These calculated values have been blurred a little, so none is exact

Compound  Space group  System  Functional  Remark  Result
4H-silicon carbide  P6$_{3}$mc, hexagonal  Sc-Ti pair (ScSi–TiSi)  approximate HSE06  -  transition level above valence band (0/-1) 0.53 eV
wurtzite GaN  P63mc  C on Ga's site next to Li on Ga's site  approximate HSE06  the host may rearrange around C_Ga–Li_Ga(+2)  binding energy (positive if they attract) (C_Ga(+2) + Li_Ga(0) → C_Ga–Li_Ga(+2)) 1.81 eV
2H-aluminum nitride  -  Si-Y pair (SiAl–YAl)  approximate HSE06  -  transition level above valence band (0/-1) 5.59 eV
baddeleyite-type hafnium oxide  -  S-W pair (SO–WHf)  approximate HSE06  a level of S_O–W_Hf may be missing  transition level above valence band (+1/0) 2.86 eV
α-quartz silica  P3$_{2}$21, trigonal  Mg-Mg pair (MgSi–MgSi)  approximate HSE06  Mg_Si–Mg_Si can rearrange into a lower defect; the host may rearrange around Mg_Si(0)  binding energy (positive if they attract) (between neutral defects) 3.98 eV
zircon-type ZrSiO$_{4}$  I4$_{1}$/amd, tetragonal  Ar interstitial migration, charge state 0  approximate HSE06  In r2SCAN a form with the displaced host atom further from the guest, or the host further rearranged, lies up to 0.2 eV below the lowest compact form  migration barrier (along [0 0 1]) 0.3 eV
monoclinic gallium oxide  -  S-Ti pair (SO–TiGa)  approximate HSE06  -  binding energy (positive if they attract) (between neutral defects) 0.55 eV
zinc-blende boron nitride  F-43m, cubic  Hf interstitial migration, charge state +2  approximate r2SCAN  -  migration barrier (in all three dimensions) 3.27 eV
HZO (HfZrO$_{4}$)  Pc, monoclinic  Mg-W pair (MgHf–WHf), ordered alloy structure  approximate HSE06  some electrons of Mg_Hf–W_Hf(-6) may be the host's own; Mg_Hf–W_Hf(-6) may not be converged; some electrons of W_Hf(-6) may be the host's own; W_Hf(-6) may not be converged; the host may rearrange around W_Hf(-6)  binding energy (positive if they attract) (Fermi level at the conduction band's bottom) -0.69 eV
α-Al2O3  R-3c  N on O's site next to a vacancy of O  approximate HSE06  at or just beyond a band edge in HSE06  transition level above valence band (-1/-3) 8.18 eV
baddeleyite (zirconia)  -  Ti-F pair ($\mathrm{Ti_{Zr}}$–$\mathrm{F_{i}}$)  approximate HSE06  the host may rearrange around Ti_Zr–F_i(0); Ti_Zr–F_i can rearrange into a lower defect; the host may rearrange around F_i(0); F_i can rearrange into a lower defect  binding energy (positive if they attract) (Ti_Zr(0) + F_i(0) → Ti_Zr–F_i(0)) 0.22 eV
diamond cubic Si  Fd-3m  In on Si's site next to Zn on Si's site  approximate HSE06  -  binding energy (positive if they attract) (In_Si(0) + Zn_Si(0) → In_Si–Zn_Si(0)) 1.49 eV